Approximate values: calculated results with some random noise added.

Entry for a vertical HfSSe/HfS2 heterostructure of monolayers: approximate r2SCAN+rVV10 with HSE06 band edges conduction-band offset (HfSSe minus HfS2) = about -0.12 eV.
Property: conduction-band offset (ZrSe3 minus Cu2WS4); system: a vertical ZrSe3/Cu2WS4 heterostructure of monolayers; approximate r2SCAN+rVV10 with HSE06 band edges value: -0.88 eV.
What does approximate r2SCAN+rVV10 with HSE06 band edges give for the conduction-band offset (BiBrTe minus SnS2) of a vertical BiBrTe/SnS2 heterostructure of monolayers? -0.01 eV.
Going by approximate r2SCAN+rVV10 with HSE06 band edges, the conduction-band offset (LaOBr minus MoS2) for a vertical LaOBr/MoS2 heterostructure of monolayers should be 1.78 eV.
For a vertical CdI2/BiI3 heterostructure of monolayers, the conduction-band offset (CdI2 minus BiI3) expected from approximate r2SCAN+rVV10 with HSE06 band edges is 0.7 eV.
The approximate r2SCAN+rVV10 with HSE06 band edges conduction-band offset (WTeSe minus PtS2) for WTeSe on PtS2 is 0.4 eV.
Checked the approximate r2SCAN+rVV10 with HSE06 band edges conduction-band offset (Mg(OH)2 minus SnSe2) for a vertical Mg(OH)2/SnSe2 heterostructure of monolayers (remark: unreliable, as it has next to no gap) and got 3.6 eV.
The approximate r2SCAN+rVV10 with HSE06 band edges number for the conduction-band offset (WSeTe minus PdS2) of a vertical WSeTe/PdS2 heterostructure of monolayers is 1.18 eV.
Approximate r2SCAN+rVV10 with HSE06 band edges | a vertical MoTe2/PtSeTe heterostructure of monolayers | conduction-band offset (MoTe2 minus PtSeTe) | 0.07 eV
